Surrogate-model predictions

At the ML-estimated r2SCAN+rVV10 level, hexagonal Ti (0001) deposited on hexagonal ThIr$_5$ (0001) shows a W$_{sep}$ of 6.8 J m-2. According to ML-estimated r2SCAN+rVV10, I4/mmm TaNi2(001) on R-3m TlSbTe2(0001) (remark: this method failed a lab check: work of separation) has a W$_{sep}$ of 1.88 J m-2. At the ML-estimated r2SCAN+rVV10 level, tetragonal MoSi$_2$ (001) deposited on orthorhombic K$_2$S$_3$ (110) (remark: this method failed a lab check: work of separation) shows a W$_{sep}$ of 0.6 J m-2. According to ML-estimated r2SCAN+rVV10, cubic Cu (110) deposited on cubic MgTe$_2$ (110) (remark: this method failed a lab check: work of separation) has a W$_{sep}$ of 1.72 J m-2. At the ML-estimated r2SCAN+rVV10 level, Fm-3m K2PtCl6(111) on P63/mmc MoTe2(0001) shows a W$_{sep}$ of 0.29 J m-2. According to ML-estimated r2SCAN+rVV10, α-Al(111) deposited on cubic Cs2PtCl6(100) (remark: this method failed a lab check: work of separation) has a W$_{sep}$ of 0.21 J m-2. According to ML-estimated r2SCAN+rVV10, cubic Pd$_3$Sn (100) deposited on orthorhombic Sr$_3$P$_4$ (100) (remark: this method failed a lab check: work of separation) has a W$_{sep}$ of 3.03 J m-2. At the ML-estimated r2SCAN+rVV10 level, a Pb (111)/MgAl$_2$O$_4$ (001) stack (remark: this method failed a lab check: a work of adhesion's change between two substrates) shows a W$_{sep}$ of 0.41 J m-2. According to ML-estimated r2SCAN+rVV10, tetragonal In (001) deposited on cubic KHgF$_3$ (110) (remark: this method failed a lab check: work of separation) has a W$_{sep}$ of 1.47 J m-2. According to ML-estimated r2SCAN+rVV10, Cmcm HfSi2(010) on Fd-3m C(111) (remark: this method failed a lab check: work of separation) has a W$_{sep}$ of 5.04 J m-2. At the ML-estimated r2SCAN+rVV10 level, cubic LaSn$_3$ (100) deposited on hexagonal Ti (0001) shows a W$_{sep}$ of 2.98 J m-2. At the ML-estimated r2SCAN+rVV10 level, hexagonal Ta$_4$AlC$_3$ (0001) deposited on cubic ThN (100) shows a W$_{sep}$ of 2.47 J m-2. According to ML-estimated r2SCAN+rVV10, tetragonal MgF$_2$ (100) deposited on cubic CaSe (100) has a W$_{sep}$ of 0.41 J m-2. At the ML-estimated r2SCAN+rVV10 level, tetragonal Nb$_3$Si$_2$ (110) deposited on tetragonal AlGaAs$_2$ (100) [zincblende (110)] (remark: this method failed a lab check: work of separation) shows a W$_{sep}$ of 2.72 J m-2. According to ML-estimated r2SCAN+rVV10, cubic LaMg$_2$ (111) deposited on orthorhombic PtSi (100) has a W$_{sep}$ of 3.17 J m-2. According to ML-estimated r2SCAN+rVV10, P6/mmm YGa2(10-11) on P-3m1 Ta2C(0001) has a W$_{sep}$ of 3.62 J m-2. According to ML-estimated r2SCAN+rVV10, an Ag (001)/YB-terminated YB$_2$ (11$\bar{2}$1) stack (remark: this method has passed no lab check, and failed one on pairs that react) has a W$_{sep}$ of 1.94 J m-2. At the ML-estimated r2SCAN+rVV10 level, cubic Cu (111) deposited on hexagonal TaB$_2$ (10$\bar{1}$1) shows a W$_{sep}$ of 3.19 J m-2. At the ML-estimated r2SCAN+rVV10 level, hexagonal C (0001) deposited on rhombohedral B$_{13}$C$_2$ (0001) shows a W$_{sep}$ of 0.76 J m-2. At the ML-estimated r2SCAN+rVV10 level, cubic ScPd$_3$ (111) deposited on cubic HgF$_2$ (100) (remark: this method failed a lab check: work of separation) shows a W$_{sep}$ of 2.92 J m-2. At the ML-estimated r2SCAN+rVV10 level, cubic Rh (111) deposited on orthorhombic KAuO$_2$ (010) (remark: this method failed a lab check: work of separation) shows a W$_{sep}$ of 0.39 J m-2. At the ML-estimated r2SCAN+rVV10 level, cubic Ir (111) deposited on hexagonal Na$_3$P (10$\bar{1}$0) (remark: this method failed a lab check: work of separation) shows a W$_{sep}$ of 2.11 J m-2. At the ML-estimated r2SCAN+rVV10 level, hexagonal Ti$_2$GaC (0001) deposited on trigonal SrSb$_2$O$_6$ (11$\bar{2}$0) (remark: this method failed a lab check: work of separation) shows a W$_{sep}$ of 5.2 J m-2. At the ML-estimated r2SCAN+rVV10 level, cubic FeNi$_3$ (110) deposited on tetragonal Nb$_3$Si$_2$ (100) shows a W$_{sep}$ of 4.96 J m-2. According to ML-estimated r2SCAN+rVV10, RuAl(110) on Mo-ended SrMoO3(001) (cubic perovskite structure) (remark: this method has passed no lab check, and failed one on pairs that react) has a W$_{sep}$ of 2.57 J m-2. At the ML-estimated r2SCAN+rVV10 level, cubic HfN (100) deposited on cubic RhSi (110) shows a W$_{sep}$ of 2.31 J m-2. At the ML-estimated r2SCAN+rVV10 level, R-3m CaCN2(01-12) on Pnma SrTa2O6(001) shows a W$_{sep}$ of 0.77 J m-2. According to ML-estimated r2SCAN+rVV10, cubic Ag (111) deposited on cubic NbIr$_3$ (100) has a W$_{sep}$ of 3.36 J m-2. At the ML-estimated r2SCAN+rVV10 level, P-62m TaN(11-20) on I41/amd Mo2N(101) shows a W$_{sep}$ of 3.71 J m-2. According to ML-estimated r2SCAN+rVV10, cubic LuRh$_2$ (100) deposited on tetragonal Hf$_3$Ge (100) has a W$_{sep}$ of 4.72 J m-2. According to ML-estimated r2SCAN+rVV10, P6/mmm LaCu2(10-11) on Cmcm TiSi2(001) has a W$_{sep}$ of 2.52 J m-2. According to ML-estimated r2SCAN+rVV10, orthorhombic GeAsSe (001) deposited on cubic Cs$_2$SnCl$_6$ (100) has a W$_{sep}$ of 0.15 J m-2.